Predictions of a model fitted to DFT

1L-SnS on a Ru (10$\bar{1}$0) electrode was studied in ML-r2SCAN+rVV10 with HSE06 band edges (remark: this method failed a lab check), where its E$_c$ − E$_F$ at the interface equals 0.5 eV.
Within ML-HSE06, monoclinic Sb$_3$Se$_4$Cl (Cc, No. 9) is found to have a predicted band gap of 1.6 eV.
Within ML-r2SCAN+rVV10 with HSE06 band edges, a Ni (001)/CuAlO$_2$ (01$\bar{1}$2) stack is found to have an E$_c$ − E$_F$ at the interface of 1.9 eV.
Y4Sb8Ir3Pd7 (Fd-3m) was studied in ML-PBEsol with spin–orbit coupling, where its electrical resistivity at 300 K equals 73 μΩ·cm.
triclinic C$_{18}$H$_4$F$_4$N$_4$S$_4$ (P$\bar{1}$, No. 2) was studied in ML-r2SCAN+rVV10, where its K$_0$ equals 14 GPa.
Within an ML model of a dielectric-dependent hybrid with spin–orbit coupling, the LaAl$_{0.75}$Sc$_{0.25}$O$_3$/Ba$_{0.5}$Sr$_{0.5}$Zr$_{0.75}$Sn$_{0.25}$O$_3$ interface, pseudomorphic on LaGaO$_3$(001) (remark: this method failed a lab check) is found to have a valence band lineup (first layer measured from the second layer) of 0.5 eV.
a Ti (0001)/Si-ended RuSi (111) stack was studied in ML-r2SCAN+rVV10 (remark: this method failed a lab check), where its interface separation energy equals 4.5 J/m2.
tetragonal Y$_2$CuZn$_7$ (P$\bar{4}$m2, No. 115) was studied in ML-optB86b-vdW, where its predicted band gap equals 0.0 eV.
the PbZr$_{0.75}$Ti$_{0.25}$O$_3$/YIn$_{0.75}$Lu$_{0.25}$O$_3$ interface, pseudomorphic on La$_{0.5}$Bi$_{0.5}$ScO$_3$(001) was studied in an ML model of a dielectric-dependent hybrid with spin–orbit coupling (remark: this method failed a lab check), where its conduction band lineup (second layer measured from the first layer) equals 1.4 eV.
1L-phosphorene on a Zn (0001) electrode was studied in ML-r2SCAN+rVV10, where its work per unit area to rigidly separate the interface equals 0.5 J/m2.
a trigonal Ir$_2$InGe(0001) slab (P$\bar{3}$m1, No. 164) was studied in ML-r2SCAN, where its vacuum work function equals 4.4 eV.
Within ML-r2SCAN+rVV10 with HSE06 band edges, an In$_2$Ge$_2$O$_7$ (110) (C2/m)/Rb$_3$P (0001) (P6$_3$/mmc) heterostructure is found to have a valence band lineup (film measured from the substrate) of -3.7 eV.
Within ML-r2SCAN, Zr6InGa (Pm-3) is found to have a K$_0$ of 103 GPa.
Within ML-HSE06 with spin–orbit coupling, the ZnSeTe (Te fraction 0.125)/Al$_{0.6875}$Ga$_{0.3125}$P$_{0.875}$Sb$_{0.125}$ interface, pseudomorphic on GaAs(001) (remark: this method failed a lab check) is found to have a valence band lineup (first layer measured from the second layer) of -0.3 eV.
The (Al_Ga + Ga_Al) defect complex in orthorhombic GaAl$_2$Sb$_3$ (Pmmn, No. 59) (charge: 0) was studied in ML-r2SCAN, where its total energy change on exchanging the positions of two nearby atoms equals 0.0 eV.
Within ML-r2SCAN, a tetragonal La$_5$Sb$_4$S(310) slab (I4/m, No. 87) is found to have a vacuum work function of 3.4 eV.
The (110) surface of Y2Rh2Si (Immm) was studied in ML-r2SCAN, where its surface formation energy equals 1.4 J/m2.
Within ML-r2SCAN, a rhombohedral Hf$_2$Ga$_4$IrW$_5$(11$\bar{2}$0) slab (R3m, No. 160) is found to have a r2SCAN-calculated sulfur adsorption energy ΔE_S of -3.1 eV.
Within ML-r2SCAN, K2Li2US4 (C2/m, #12) (T = 300 K) is found to have a κ$_L$ (isotopically pure) of 2.4 W/mK.
Within ML-r2SCAN, FeCoB metallic glass (atomic ratio Fe:Co:B = 76:3:21) (remark: a learned potential made the glass) is found to have an energy of formation from the elements of 0.0 eV/atom.
Within ML-r2SCAN+rVV10 with HSE06 band edges, monolayer GaTe on graphite (remark: this method failed a lab check) is found to have an E$_c$ − E$_F$ at the interface of 1.0 eV.
triclinic Ca$_2$ZnF$_8$ (P$\bar{1}$, No. 2) was studied in ML-r2SCAN (remark: without LO-TO splitting), where its highest-frequency Γ mode without LO–TO splitting equals 543 1/cm.
rhombohedral CaRu$_2$Au$_4$Al (R$\bar{3}$m, No. 166) was studied in ML-r2SCAN, where its free-carrier plasma frequency equals 3.7 eV.
Within ML-r2SCAN+rVV10, 1L-InSe on a Cu (111) electrode is found to have a work per unit area to rigidly separate the interface of 0.8 J/m2.